Estimated by a model fitted to DFT

{"formula": "polar orthorhombic HfO2", "case": "complex of substitutional aluminum on the hafnium sublattice and a N_i interstitial", "xc": "surrogate HSE06", "remark": "shallow levels aren't counted", "transition level above valence band (+3/+2) [eV]": 0.97}
{"formula": "β-Ga2O3", "case": "Mn on Ga's site next to Zn on Ga's site", "xc": "ML-estimated HSE06", "remark": "shallow levels aren't counted", "+3/+2 level, VBM-referenced [eV]": 0.03}
{"formula": "4H-SiC", "case": "nearest-neighbour configuration of one N atom in an interstitial position and the F_i defect", "xc": "ML-HSE06", "remark": "shallow levels aren't counted", "transition level above valence band (+2/+1) [eV]": 0.85}
{"formula": "hexagonal La2O3", "case": "In_La substitutional defect immediately neighbouring Mn at a site normally held by La", "xc": "ML-predicted HSE06", "remark": "shallow levels aren't counted", "transition level above valence band (+3/+2) [eV]": 0.17}
{"formula": "alpha-Al2O3", "case": "one La atom in place of a host Al atom with the C interstitial as its nearest neighbour", "xc": "ML-estimated HSE06", "remark": "shallow levels aren't counted", "thermodynamic +1/0 level above the valence band [eV]": 3.94}
{"formula": "wurtzite AlN", "case": "V_Al vacancy beside substitutional C on the Al sublattice", "xc": "ML-estimated HSE06", "remark": "shallow levels aren't counted", "E(-2/-4) − E_VBM [eV]": 5.54}
{"formula": "beta-Si3N4", "sg": "P63/m", "case": "Sc on Si's site next to interstitial H", "xc": "ML-predicted HSE06", "remark": "shallow levels aren't counted", "(0/-2) level measured from the valence band maximum [eV]": 4.03}
{"formula": "alpha-quartz SiO2", "case": "single Fe interstitial immediately neighbouring F substituting for O", "xc": "surrogate HSE06", "remark": "shallow levels aren't counted", "+3/+2 thermodynamic level (from VBM) [eV]": 0.58}